Machine-learning estimates, not calculations

Formula & Functional & Remark & Work of separation [J/m²] \\
\hline
tetragonal CuAu(001)/monoclinic gallium oxide (100) & estimated r2SCAN+rVV10 & this method failed a lab check: work of separation & 1.4 \\
cubic potassium(111)/cubic nickel(100) & estimated r2SCAN+rVV10 & - & 1.2 \\
cubic rubidium fluoride (100)/orthorhombic sodium magnesium fluoride (101) & estimated r2SCAN+rVV10 & - & 1.1 \\
cubic zirconium nitride (100)/hexagonal BaAgSb(10-10) & estimated r2SCAN+rVV10 & this method failed a lab check: work of separation & 0.7 \\
cubic nickel(100)/cubic ZrRu(111) & estimated r2SCAN+rVV10 & - & 4.3 \\
orthorhombic LaRh(111)/trigonal ditantalum nitride (11-2-1) & estimated r2SCAN+rVV10 & - & 2.9 \\
cubic gadolinium antimonide (100)/rhombohedral sodium nitrate (11-20) & estimated r2SCAN+rVV10 & this method failed a lab check: work of separation & 1 \\
C2/m AlNbO4(001) on P63/mmc WS2(0001) & estimated r2SCAN+rVV10 & - & 0.3 \\